# Approximate values from a learned model for real and hypothetical materials (not calculations)

[an ML model of a dielectric-dependent hybrid + spin-orbit coupling] Ba0.5Ca0.5SnO3/K0.5Na0.5SbO3 on SrSnO3(001) (remark: this method failed a lab check): valence band offset E_v(first layer) − E_v(second layer) = -0.23 eV
[an ML model of a dielectric-dependent hybrid + spin-orbit coupling] BaSnO3/SrZrO3 on KTaO3(001) (remark: this method failed a lab check): valence band offset E_v(first layer) − E_v(second layer) = -0.16 eV
[an ML model of a dielectric-dependent hybrid + spin-orbit coupling] KNbO3/PbZr0.75Hf0.25O3 heterojunction on PbTiO3(001) (remark: this method failed a lab check): valence band offset E_v(first layer) − E_v(second layer) = -0.87 eV
[an ML model of a dielectric-dependent hybrid + spin-orbit coupling] SrSnO3/YInO3 heterojunction on LaInO3(001) (remark: this method failed a lab check): valence band offset E_v(first layer) − E_v(second layer) = -0.69 eV
[an ML model of a dielectric-dependent hybrid + spin-orbit coupling] BiAl0.5Sc0.5O3/SrSnO3 heterojunction on BiScO3(001) (remark: this method failed a lab check): valence band offset E_v(first layer) − E_v(second layer) = 1.32 eV
[an ML model of a dielectric-dependent hybrid + spin-orbit coupling] β-Al0.75In0.5Ga0.75O3/β-Ga2O3 heterojunction on β-AlGaO3(−201) (remark: this method failed a lab check): valence band offset E_v(first layer) − E_v(second layer) = 0.36 eV
[an ML model of a dielectric-dependent hybrid + spin-orbit coupling] KNbO3/BaZrO3 heterojunction on SrHf0.75Ti0.25O3(001) (remark: this method failed a lab check): valence band offset E_v(first layer) − E_v(second layer) = 0.46 eV
[an ML model of a dielectric-dependent hybrid + spin-orbit coupling] PbTiO3/LaSc0.75In0.25O3 on La0.5Y0.5ScO3(001) (remark: this method failed a lab check): valence band offset E_v(first layer) − E_v(second layer) = 1.12 eV
[an ML model of a dielectric-dependent hybrid + spin-orbit coupling] BiScO3/LaAl0.25In0.75O3 heterojunction on SrTiO3(001) (remark: this method failed a lab check): valence band offset E_v(first layer) − E_v(second layer) = 0.78 eV
[an ML model of a dielectric-dependent hybrid + spin-orbit coupling] KTaO3/Ba0.5Sr0.5TiO3 heterojunction on PrScO3(001) (remark: this method failed a lab check): valence band offset E_v(first layer) − E_v(second layer) = -0.35 eV
[an ML model of a dielectric-dependent hybrid + spin-orbit coupling] BiScO3/SrHfO3 heterojunction on SrSnO3(001) (remark: this method failed a lab check): valence band offset E_v(first layer) − E_v(second layer) = 1.22 eV
[an ML model of a dielectric-dependent hybrid + spin-orbit coupling] SrHf0.5Sn0.5O3/KTaO3 heterojunction on LaScO3(001) (remark: this method failed a lab check): valence band offset E_v(first layer) − E_v(second layer) = -0.56 eV